{"formula": "Sn₇RhBr₁₂", "sg": "R3̄", "xc": "ML-r²SCAN+rVV10", "effective mass (holes) [m₀]": 1.6}
{"formula": "Ba₂₆TmO₂₆N", "sg": "Imm2", "xc": "ML-r²SCAN", "effective mass (holes) [m₀]": 2.9}
{"formula": "AgSnF₅", "sg": "C2/c", "xc": "ML-r²SCAN", "effective mass (holes) [m₀]": 12}
{"formula": "Li₂CoSn₃O₈", "sg": "R3̄m", "xc": "ML-r²SCAN+U", "effective mass (holes) [m₀]": 10}
{"formula": "Cu₄CrTiO₆", "sg": "Cm", "xc": "ML-r²SCAN+U", "effective mass (holes) [m₀]": 4}
{"formula": "CsYZnS₃", "sg": "Cmcm", "xc": "ML-r²SCAN+rVV10", "effective mass (holes) [m₀]": 1.0}
{"formula": "CsCdSb", "sg": "P6₃/mmc", "xc": "ML-r²SCAN+rVV10", "effective mass (holes) [m₀]": 0.32}
{"formula": "C₁₅H₁₀N₄O₂", "sg": "P1̄", "xc": "ML-r²SCAN+rVV10", "effective mass (holes) [m₀]": 7}